Estimates for ideal, clean interfaces

Task: estimate the estimated r2SCAN+rVV10 result for Pt(111) [Fm-3m] on Os(10-11) [P63/mmc].
Answer: ideal work of separation 5.56 J/m^2

Q: What does estimated r2SCAN+rVV10 give for HfB2(10-11) [P6/mmm] on SrTa2O6(100) [Pnma] (remark: this method failed a lab check: work of separation)?
A: The ideal work of separation is 1.19 J/m^2.

Task: estimate the estimated r2SCAN+rVV10 result for Pt3Si(110) [C2/m] on RuAl(111) [Pm-3m].
Answer: ideal work of separation 4.37 J/m^2

Task: estimate the estimated r2SCAN+rVV10 result for Na(111) [Im-3m] on CsAgO(101) [I4/m] (remark: this method failed a lab check: work of separation).
Answer: ideal work of separation 0.63 J/m^2

Q: What does estimated r2SCAN+rVV10 give for YSi2(101) [I41/amd] on RbLuS2(10-11) [R-3m] (remark: this method failed a lab check: work of separation)?
A: The ideal work of separation is 0.79 J/m^2.

Q: What does estimated r2SCAN+rVV10 give for Na(110) bonded to In2O3(110) (bixbyite structure) (remark: this method failed a lab check: a work of adhesion's change between two substrates)?
A: The ideal work of separation is 1.67 J/m^2.

Task: estimate the estimated r2SCAN+rVV10 result for Ni3Ge(100) [Pm-3m] on BaSnO3(100) [Pm-3m] (remark: this method failed a lab check: work of separation).
Answer: ideal work of separation 2.72 J/m^2

Q: What does estimated r2SCAN+rVV10 give for HfSe3(001) [P21/m] on GaP(110) [F-43m]?
A: The ideal work of separation is 0.37 J/m^2.

Task: estimate the estimated r2SCAN+rVV10 result for TiTe2(0001) [P-3m1] on TiW(100) [Fd-3m] [bcc (100)].
Answer: ideal work of separation 2 J/m^2

Task: estimate the estimated r2SCAN+rVV10 result for PtSb(10-11) [P63/mmc] on TiSe(10-10) [P63/mmc].
Answer: ideal work of separation 1.45 J/m^2

Q: What does estimated r2SCAN+rVV10 give for Pt3Ge(211) [I4/mcm] on AlN(10-10) [P63mc] (remark: this method failed a lab check: work of separation)?
A: The ideal work of separation is 2.51 J/m^2.

Task: estimate the estimated r2SCAN+rVV10 result for Sr2Nb5O9(001) [P4/mmm] on Hf2Te(001) [C2/m].
Answer: ideal work of separation 1.08 J/m^2

Q: What does estimated r2SCAN+rVV10 give for YVO4(110) [I41/amd] on LaAlO3(11-20) [R-3c]?
A: The ideal work of separation is 1.82 J/m^2.

Task: estimate the estimated r2SCAN+rVV10 result for BaPd(010) [Cmcm] on FeNi3(110) [Pm-3m].
Answer: ideal work of separation 1.85 J/m^2

Q: What does estimated r2SCAN+rVV10 give for TaAs2(20-1) [C2/m] on Zr(10-11) [P63/mmc]?
A: The ideal work of separation is 3.68 J/m^2.

Q: What does estimated r2SCAN+rVV10 give for LiGa(111) [Fd-3m] on Bi2Ru2O7(111) [Fd-3m]?
A: The ideal work of separation is 1.88 J/m^2.

Q: What does estimated r2SCAN+rVV10 give for Ba3SnO(110) [Pm-3m] on Cu(111) [Fm-3m]?
A: The ideal work of separation is 1.18 J/m^2.

Task: estimate the estimated r2SCAN+rVV10 result for Ru2B3(10-11) [P63/mmc] on ErNiSb(110) [F-43m] (remark: this method failed a lab check: work of separation).
Answer: ideal work of separation 3.01 J/m^2

Q: What does estimated r2SCAN+rVV10 give for Cr(111) [Im-3m] on Cu2ZnSiS4(010) [Pmn21] (remark: this method failed a lab check: work of separation)?
A: The ideal work of separation is 1.9 J/m^2.

Task: estimate the estimated r2SCAN+rVV10 result for Pm-3n Nb3Pt(111) on Fd-3m MgCu2(111).
Answer: ideal work of separation 3.49 J/m^2

Q: What does estimated r2SCAN+rVV10 give for CoAl(110) [Pm-3m] on Pt2Si3(0001) [P63/mmc]?
A: The ideal work of separation is 2.94 J/m^2.

Task: estimate the estimated r2SCAN+rVV10 result for P63/mmc Ru(0001) on Pm-3m LaZn(110).
Answer: ideal work of separation 3.45 J/m^2

Task: estimate the estimated r2SCAN+rVV10 result for Im-3 IrSb3(110) on Pa-3 RuTe2(110).
Answer: ideal work of separation 1.6 J/m^2

Q: What does estimated r2SCAN+rVV10 give for RuAl(110) bonded to Si-terminated CoSi(111) (FeSi structure) (remark: this method has passed no lab check, and failed one on pairs that react)?
A: The ideal work of separation is 3.97 J/m^2.

Task: estimate the estimated r2SCAN+rVV10 result for C2/m CuAl(10-1) on P4/mbm YB4(110).
Answer: ideal work of separation 3.42 J/m^2

Task: estimate the estimated r2SCAN+rVV10 result for P63mc AlN(0001)B on R-3 CrCl3(0001).
Answer: ideal work of separation 0.5 J/m^2

Task: estimate the estimated r2SCAN+rVV10 result for Fd-3m LiGa(111) on Cmcm SrSn(010).
Answer: ideal work of separation 0.82 J/m^2

Q: What does estimated r2SCAN+rVV10 give for MgCu2(100) [Fd-3m] on Nb2Se3(10-1) [P21/m]?
A: The ideal work of separation is 1.28 J/m^2.

Q: What does estimated r2SCAN+rVV10 give for Au(111) [Fm-3m] on SrRuO3(100) [Pnma]?
A: The ideal work of separation is 1.57 J/m^2.

Task: estimate the estimated r2SCAN+rVV10 result for Ac(100) [Fm-3m] on Al(111) [Fm-3m].
Answer: ideal work of separation 1.85 J/m^2

Task: estimate the estimated r2SCAN+rVV10 result for Pm(0001) [P63/mmc] on LaMg(110) [Pm-3m].
Answer: ideal work of separation 1.86 J/m^2

Q: What does estimated r2SCAN+rVV10 give for AlP(110) [F-43m] on SmSI(0001) [R-3m]?
A: The ideal work of separation is 0.22 J/m^2.